A fitted model's guesses for possibly hypothetical materials:

With ML-HSE06, we obtain for O on P's site in Na2Sr3P4 [P21/c] (remark: further charges may be stable) a (+/0) level relative to the valence band maximum of 0.54 eV.

Calculations on the (011) surface of CaMg14Sn [Amm2] with ML-r2SCAN yield a surface energy γ of 0.66 J/m2.